Predictions of a model fitted to DFT for possibly hypothetical materials (not calculations)

[ML-r²SCAN] tetragonal Al4 Co1 La5 in P4/mmm: maximum Drude plasma frequency = 3.14 eV